cubic KMgF3(110)/orthorhombic GdScO3(110) heterointerface
functional: ML-r2SCAN+rVV10 with HSE06 band edges
remark: 4f levels left out
valence-band offset (KMgF3 minus GdScO3): -3.57 eV

MnSb/6H-SiC(000-1)
functional: ML-r2SCAN
interfacial energy: 2.60 J m⁻²

Bi2MoO6 in P4_2/mcm
functional: ML-r2SCAN
r2SCAN-calculated ε_inf: 7.36

β-(Al0.625Ga0.375)2O3/β-(Al0.375Ga0.625)2O3 heterojunction on a (−201) β-In0.25Ga1.75O3 substrate
functional: an ML model of a dielectric-dependent hybrid+SOC
remark: this method failed a lab check
conduction-band offset (β-Al0.75Ga1.25O3 minus β-Al1.25Ga0.75O3): -0.43 eV

Mn2Pd9Ga in P4/mmm
functional: ML-r2SCAN
estimated VBM–CBM gap: 0.00 eV

AlP in P63mc, (11-20) surface, from the bulk band edges
functional: ML-r2SCAN
ionization potential (IP): 5.87 eV

S-Sb-Se glass (26 at.% Sb and 20 at.% Se, balance S)
functional: ML-r2SCAN
remark: a learned potential made the glass
static relative permittivity: 15.8

CrTiNb10Te16 in Pm
functional: ML-r2SCAN
enthalpy of formation: -0.55 eV atom⁻¹

CdZnGe2P4 in I-4, iron-for-zinc substitution
functional: ML-DD-RSH-CAM
remark: further charges may be stable
trap level Et − Ev (0/-): 1.39 eV

Mn3FeC4 in I-42m
functional: ML-r2SCAN
Drude plasma frequency: 2.71 eV

NdW6Te8 in R-3
functional: ML-r2SCAN+rVV10
shear modulus: 36.8 GPa

CuNiSn6Te11(11-20) surface in P3m1
functional: ML-RPBE
E_ads(H) from RPBE: 0.07 eV

K2GeIn2O6(131) surface in C2/m
functional: ML-r2SCAN
surface energy: 0.60 J m⁻²

Fe7Ni7Pd4Pt4 in P-1
functional: ML-r2SCAN
Drude plasma frequency: 4.59 eV

CsBC3BrF9 in P2_13
functional: ML-r2SCAN
hole mass: 33 m_e

Sr3Ni2Zn3 in Cmcm
functional: ML-r2SCAN
estimated VBM–CBM gap: 0.00 eV

La3Mg3Nb2VO15 in P1
functional: ML-HSE06
ε_inf: 4.03

Ag3RuO4 in P2/c
functional: ML-HSE06
estimated VBM–CBM gap: 1.53 eV

AgCu2PS4 in I-42m, magnesium-for-copper substitution, at the defect's most favorable μ limit
functional: ML-r2SCAN with HSE06 band edges
remark: further charges may be stable
defect formation energy with EF halfway between the VBM and CBM: 1.23 eV

Sc2Ta4H13(110) surface in F-43m
functional: ML-r2SCAN
WF: 3.56 eV

GdMgRuB6(601) surface in Pmma
functional: ML-r2SCAN
WF: 3.99 eV

CaMnFe4(100) surface in Pmma
functional: ML-r2SCAN
WF: 3.23 eV

GeSiO3 in C2/c
functional: ML-r2SCAN+rVV10
compression modulus: 40.3 GPa

W3ZnP(001) surface in Cmcm
functional: ML-r2SCAN+rVV10
surface energy: 2.28 J m⁻²